{"formula": "ZrSnSe4", "sg": "P-3m1", "case": "(0001) surface", "xc": "ML-r2SCAN+rVV10", "valence band maximum below the vacuum level [eV]": 6.12}
{"formula": "WNi₂O₅", "sg": "P2₁/c, no. 14", "case": "(102̄) slab", "xc": "ML-DFT-r2SCAN", "valence band maximum below the vacuum level [eV]": 6.42}
{"formula": "thortveitite-type indium pyrosilicate", "case": "(312̄) slab", "xc": "ML-DFT-r2SCAN", "valence band maximum below the vacuum level [eV]": 7.50}
{"formula": "Tl₂Ge₅O₁₁", "sg": "I4̄2m, no. 121", "case": "(102) slab", "xc": "ML-r2SCAN+U+rVV10", "valence band maximum below the vacuum level [eV]": 6.19}
{"formula": "Cu₆Si₃SeS₈", "sg": "C2, no. 5", "case": "(101̄) slab", "xc": "ML-DFT-r2SCAN", "valence band maximum below the vacuum level [eV]": 5.27}
{"formula": "Cs2KBiO3", "sg": "P213", "case": "(110) surface", "xc": "ML-DFT-r2SCAN", "valence band maximum below the vacuum level [eV]": 3.61}
{"formula": "indium selenide iodide", "sg": "Pca2₁, no. 29", "case": "(210) slab", "xc": "ML-r2SCAN+rVV10", "valence band maximum below the vacuum level [eV]": 6.30}
{"formula": "Y₂Sr₂Se₅", "sg": "Pnnm, no. 58", "case": "(101) slab", "xc": "ML-DFT-r2SCAN", "valence band maximum below the vacuum level [eV]": 5.04}